Surrogate-model predictions

[estimated r2SCAN+rVV10] R-3m Ba3Nb2O8(0001) on P63/m Ba4Ta2O9(0001): work of separation = 1.18 J/m²
[estimated r2SCAN+rVV10] R-3c Ti2O3(11-20) on Fm-3m NbC(100): work of separation = 1.22 J/m²
[estimated r2SCAN+rVV10] LaMg2(100) grown on LaAsTe(101) (remark: this method failed a lab check: work of separation): work of separation = 1.23 J/m²
[estimated r2SCAN+rVV10] Ba2OTe(001) grown on HfSe3(10-1): work of separation = 0.41 J/m²
[estimated r2SCAN+rVV10] Ni3C(01-12) grown on Cs(110): work of separation = 1.19 J/m²
[estimated r2SCAN+rVV10] BaZnOS(010) grown on LiO(10-10): work of separation = 0.42 J/m²
[estimated r2SCAN+rVV10] P63/mmc Hf(10-10) on P21/m Ta2Se3(10-1): work of separation = 2.04 J/m²
[estimated r2SCAN+rVV10] AuZn(110) grown on LiO(10-10) (remark: this method failed a lab check: work of separation): work of separation = 1.35 J/m²
[estimated r2SCAN+rVV10] Ru(10-10) grown on Co2FeAl(100): work of separation = 4.96 J/m²
[estimated r2SCAN+rVV10] P42/nmc HfO2(100) on R-3 Ba2BiSbO6(11-20): work of separation = 2.07 J/m²
[estimated r2SCAN+rVV10] Pm-3m FeCo(110) on P3221 SiO2(01-11) (remark: this method failed a lab check: work of separation): work of separation = 2.02 J/m²
[estimated r2SCAN+rVV10] NaH(100) grown on Ba2HfS4(001): work of separation = 0.31 J/m²